{"formula": "VAuO4", "sg": "P63cm", "case": "missing O atom (Va_{O})", "xc": "ML-DD-RSH-CAM", "remark": "further charges may be stable", "charge-state transition level (0/1+) referenced to the VBM [eV]": 2.33}